Surrogate-model predictions

Formula, Symmetry, System, Functional, Migration barrier [eV]
Si3N4, P63/m, "Zr migration by the interstitial mechanism, β-phase, charge +1", surrogate r2SCAN meta-GGA, 1.01
3C-silicon carbide, -, "vacancy-mediated tantalum diffusion on the silicon sublattice, 1+ charge state", ML-estimated r2SCAN meta-GGA, 5.71
zinc-blende gallium antimonide, -, "interstitial fluorine (F_{i}) diffusion, 1- charge state", estimated HSE06 hybrid DFT, 0.92
bixbyite yttria, -, "interstitial sulfur (S_{i}) diffusion, 2+ charge state", ML-estimated HSE06 hybrid DFT, 1.85
bixbyite indium(III) oxide, -, "interstitial niobium (Nb_{i}) diffusion, 2+ charge state", ML-estimated r2SCAN meta-GGA, 1.69
wurtzite zinc(II) oxide, -, "interstitial fluorine (F_{i}) diffusion, 1+ charge state", ML-predicted r2SCAN meta-GGA, 1.44
fluorite-type calcium fluoride, -, "vacancy-mediated beryllium diffusion on the calcium sublattice, 2- charge state", ML-predicted r2SCAN meta-GGA, 1.31
rhombohedral LAO, -, "interstitial hafnium (Hf_{i}) diffusion, 4+ charge state", ML-estimated r2SCAN meta-GGA, 2.87
zinc-blende aluminum arsenide, -, "interstitial zirconium (Zr_{i}) diffusion, 4+ charge state", estimated r2SCAN meta-GGA, 2.07
ZrO2, P42/nmc, "W migration by the interstitial mechanism, tetragonal, charge +3", ML-HSE06 hybrid DFT, 2.37
zinc-blende ZnS, -, "interstitial cobalt (Co_{i}) diffusion, 3+ charge state", ML-predicted r2SCAN meta-GGA, 1.04
wurtzite aluminum nitride, -, "interstitial vanadium diffusion, 3+ charge state", surrogate r2SCAN meta-GGA, 2.1
GeO2, P3121, "Mo migration by the interstitial mechanism, α-quartz, charge +1", estimated r2SCAN meta-GGA, 0.79
diamond-cubic silicon, -, "interstitial vanadium diffusion, 1+ charge state", ML-estimated r2SCAN meta-GGA, 1.23
zinc-blende boron arsenide, -, "interstitial silicon (Si_{i}) diffusion, 2+ charge state", ML-predicted r2SCAN meta-GGA, 1.68
YOF, R-3m, "W migration by the interstitial mechanism, rhombohedral, charge +6", ML-estimated r2SCAN meta-GGA, 2.49
monoclinic hafnia, -, "interstitial indium (In_{i}) diffusion, 1+ charge state", estimated HSE06 hybrid DFT, 2.19
rock-salt magnesia, -, "interstitial tin (Sn_{i}) diffusion, neutral charge state", estimated r2SCAN meta-GGA, 0.69
bulk 2H-tungsten disulphide, -, "interstitial zirconium (Zr_{i}) diffusion, 2+ charge state", surrogate r2SCAN meta-GGA, 1.61